Estimated by a model fitted to DFT

Task: estimate the surrogate r2SCAN+rVV10 result for a Fm-3m Rh (100)/F-43m ZnS (110) stack (remark: this method failed a lab check: work of separation).
Answer: interface separation energy 2.29 J/m2

Q: What does surrogate r2SCAN+rVV10 give for a P4132 Nb3Al2C (100)/Pm-3m ScAl3 (111) stack?
A: The interface separation energy is 3.15 J/m2.

Task: estimate the surrogate r2SCAN+rVV10 result for Fm-3m Ag(100) on Pm-3m CsAu(110) (remark: this method failed a lab check: work of separation).
Answer: interface separation energy 0.99 J/m2

Q: What does surrogate r2SCAN+rVV10 give for P63/mmc ScTe(10-11) on R-3c Ni3C(11-23)?
A: The interface separation energy is 3.12 J/m2.

Task: estimate the surrogate r2SCAN+rVV10 result for a Cmmm Nb5B6 (010)/Fm-3m NiSi2 (110) stack.
Answer: interface separation energy 3.98 J/m2

Q: What does surrogate r2SCAN+rVV10 give for Pm-3m ScPt(111) on Pm-3m ScF3(110) (remark: this method failed a lab check: work of separation)?
A: The interface separation energy is 1.1 J/m2.

Task: estimate the surrogate r2SCAN+rVV10 result for a P42/mnm GeO2 (100)/I4/mmm Bi2O2Te (101) stack.
Answer: interface separation energy 0.47 J/m2

Q: What does surrogate r2SCAN+rVV10 give for Pm-3m HfRu(111) on R-3m NaLuS2(10-14) (remark: this method failed a lab check: work of separation)?
A: The interface separation energy is 1.81 J/m2.

Task: estimate the surrogate r2SCAN+rVV10 result for Fm-3m Yb(100) on P-43n Ag3PO4(100) (remark: this method failed a lab check: work of separation).
Answer: interface separation energy 3.14 J/m2

Task: estimate the surrogate r2SCAN+rVV10 result for a Fd-3m SrPd2 (111)/Fd-3m LaPt2 (111) stack.
Answer: interface separation energy 2.95 J/m2

Task: estimate the surrogate r2SCAN+rVV10 result for an I4/mmm TiAl3 (112)/R-3m SnSb2Te4 (0001) stack (remark: this method failed a lab check: work of separation).
Answer: interface separation energy 1.02 J/m2

Q: What does surrogate r2SCAN+rVV10 give for a Pnma YF3 (010)/R3m RbIO3 (11-20) stack?
A: The interface separation energy is 0.74 J/m2.

Q: What does surrogate r2SCAN+rVV10 give for CuZn (110) deposited on spinel-type MgGa2O4 (001) (remark: this method failed a lab check: a work of adhesion's change between two substrates)?
A: The work of interfacial separation per unit area is 0.65 J/m2.

Q: What does surrogate r2SCAN+rVV10 give for an Im-3m Nb (110)/P-1 CaGe2O5 (100) stack (remark: this method failed a lab check: work of separation)?
A: The interface separation energy is 2.58 J/m2.

Task: estimate the surrogate r2SCAN+rVV10 result for a Pmmn RuB2 (001)/Pnma BeAl2O4 (100) stack (remark: this method failed a lab check: work of separation).
Answer: interface separation energy 3.11 J/m2

Q: What does surrogate r2SCAN+rVV10 give for P-3m1 Ti2O(01-11) on Fm-3m Rh2P(100)?
A: The interface separation energy is 4.64 J/m2.

Q: What does surrogate r2SCAN+rVV10 give for P-3m1 Zr5Te6(11-20) on Cmcm TiSi2(001)?
A: The interface separation energy is 1.78 J/m2.

Task: estimate the surrogate r2SCAN+rVV10 result for a Fm-3m NdSb (100)/Pnma BaCl2 (100) stack (remark: this method failed a lab check: work of separation).
Answer: interface separation energy 0.64 J/m2

Task: estimate the surrogate r2SCAN+rVV10 result for a F-43m CdTe (110)/P42/mnm NiF2 (110) stack.
Answer: interface separation energy 0.64 J/m2

Q: What does surrogate r2SCAN+rVV10 give for an Immm Ti3B4 (001)/Pm-3m TiRu (111) stack?
A: The interface separation energy is 4.09 J/m2.

Q: What does surrogate r2SCAN+rVV10 give for a Fm-3m RbI (100)/F-43m CuCl (110) stack?
A: The interface separation energy is 0.19 J/m2.

Q: What does surrogate r2SCAN+rVV10 give for a C2/m Hf2Te (001)/P63/mmc InSe (0001) stack (remark: this method failed a lab check: work of separation)?
A: The interface separation energy is 0.55 J/m2.

Task: estimate the surrogate r2SCAN+rVV10 result for an I4/mmm TiH2 (101)/I41/amd Mo2N (100) stack.
Answer: interface separation energy 2.77 J/m2

Task: estimate the surrogate r2SCAN+rVV10 result for a P63/mmc SrAgP (10-14)/P4/nmm BaHCl (101) stack.
Answer: interface separation energy 0.87 J/m2